Approximate values from a learned model for materials that may not exist (not simulated directly).

K2SrTh2Mo6O24 [P-1], (1-10) surface, from the bulk band edges
functional: ML-DFT-r2SCAN
E_vac − E_VBM: 7.4 eV

KGdSe2 [Pbcn], (111)-oriented surface, from the bulk band edges
functional: ML-r2SCAN+rVV10
E_vac − E_VBM: 4.8 eV